Estimated by a model fitted to DFT

At the ML-estimated r2SCAN+rVV10 level, hexagonal MgTe(11-20) on top of tetragonal SrMoO4(001) shows a work of separation of 0.7 J/m².
At the ML-estimated r2SCAN+rVV10 level, cubic CoSi2(111) on top of tetragonal La2BiO2(101) shows a work of separation of 1.49 J/m².
At the ML-estimated r2SCAN+rVV10 level, P4/mmm MnPd(110) on Cmcm ZrSi(001) shows a work of separation of 3 J/m².
At the ML-estimated r2SCAN+rVV10 level, the Sb2O3(100) (valentinite type)/Cu3Au(111) interface (remark: this method failed a lab check: a work of adhesion's change between two substrates) shows a work of separation of 0.52 J/m².
At the ML-estimated r2SCAN+rVV10 level, tetragonal NbTe4(100) on top of orthorhombic NiSi(001) shows a work of separation of 0.95 J/m².
At the ML-estimated r2SCAN+rVV10 level, cubic Fe(100) on top of tetragonal IrO2(110) shows a work of separation of 3.38 J/m².
At the ML-estimated r2SCAN+rVV10 level, hexagonal AlB2(0001) on top of tetragonal KAlF4(102) (remark: this method failed a lab check: work of separation) shows a work of separation of 0.29 J/m².
According to ML-estimated r2SCAN+rVV10, tetragonal Ti5Si4(100) on top of cubic Ge(111) (remark: this method failed a lab check: work of separation) has a work of separation of 2.59 J/m².
According to ML-estimated r2SCAN+rVV10, cubic ZrIr3(100) on top of tetragonal Rb2HgO2(001) (remark: this method failed a lab check: work of separation) has a work of separation of 1.36 J/m².
At the ML-estimated r2SCAN+rVV10 level, I4/mcm Ta2B(211) on Cmcm TaB(001) shows a work of separation of 5.41 J/m².
According to ML-estimated r2SCAN+rVV10, hexagonal Ru2B3(10-12) on top of orthorhombic BaPdS2(010) (remark: this method failed a lab check: work of separation) has a work of separation of 1.62 J/m².
At the ML-estimated r2SCAN+rVV10 level, tetragonal W2B(001) on top of trigonal Co2AlSi2(01-11) shows a work of separation of 4.87 J/m².
According to ML-estimated r2SCAN+rVV10, orthorhombic TaB(111) on top of cubic HoRh(110) has a work of separation of 3.59 J/m².
According to ML-estimated r2SCAN+rVV10, I4/mcm Ta2Si(112) on Pnma PdSi(101) has a work of separation of 3.69 J/m².
According to ML-estimated r2SCAN+rVV10, cubic Fe(111) on top of rhombohedral Ge4As2Te7(0001) (remark: this method failed a lab check: work of separation) has a work of separation of 2.23 J/m².
According to ML-estimated r2SCAN+rVV10, cubic TiIr3(111) on top of orthorhombic CrB(021) has a work of separation of 5.74 J/m².
According to ML-estimated r2SCAN+rVV10, cubic Pd(100) on top of hexagonal Li3As(0001) (remark: this method failed a lab check: work of separation) has a work of separation of 1.96 J/m².
At the ML-estimated r2SCAN+rVV10 level, Cmcm La3TaO7(001) on P213 RuSi(110) shows a work of separation of 1.57 J/m².
At the ML-estimated r2SCAN+rVV10 level, rhombohedral Ti5Al2C3(0001) on top of hexagonal PbI2(0001) (remark: this method failed a lab check: work of separation) shows a work of separation of 1.46 J/m².
At the ML-estimated r2SCAN+rVV10 level, cubic YB12(100) on top of rhombohedral La4Ti3O12(10-14) (remark: this method failed a lab check: work of separation) shows a work of separation of 1.52 J/m².
At the ML-estimated r2SCAN+rVV10 level, hexagonal Be(10-10) on top of orthorhombic PtF4(110) (remark: this method failed a lab check: work of separation) shows a work of separation of 4.03 J/m².
According to ML-estimated r2SCAN+rVV10, tetragonal AgAuF4(100) on top of SiO2(001) (P4_12_12) has a work of separation of 1.87 J/m².
According to ML-estimated r2SCAN+rVV10, Pm-3m YAg(100) on R-3m AgInO2(01-12) (remark: this method failed a lab check: work of separation) has a work of separation of 4.17 J/m².
According to ML-estimated r2SCAN+rVV10, cubic TbTe(100) on top of cubic YZn(111) has a work of separation of 1.44 J/m².
According to ML-estimated r2SCAN+rVV10, tetragonal LaSF(101) on top of cubic SrO(100) has a work of separation of 0.52 J/m².
At the ML-estimated r2SCAN+rVV10 level, tetragonal MnPd(001) on top of orthorhombic Sr3P4(100) (remark: this method failed a lab check: work of separation) shows a work of separation of 2.26 J/m².
According to ML-estimated r2SCAN+rVV10, orthorhombic TaIrTe4(001) on top of orthorhombic Cu2CdSiS4(010) (remark: this method failed a lab check: work of separation) has a work of separation of 0.4 J/m².
At the ML-estimated r2SCAN+rVV10 level, cubic LaPd3(110) on top of hexagonal Nb3Te4(10-10) shows a work of separation of 1.89 J/m².
According to ML-estimated r2SCAN+rVV10, P63/mmc Nb4AlC3(0001) on R-3 CrBr3(0001) (remark: this method failed a lab check: work of separation) has a work of separation of 0.74 J/m².
At the ML-estimated r2SCAN+rVV10 level, cubic LaSn3(100) on top of tetragonal PdHg(111) shows a work of separation of 2.23 J/m².
According to ML-estimated r2SCAN+rVV10, Im-3m W(100) on Im-3m Li(100) has a work of separation of 2.23 J/m².
At the ML-estimated r2SCAN+rVV10 level, cubic AlSb(100) on top of cubic TmNiSb(100) shows a work of separation of 2.18 J/m².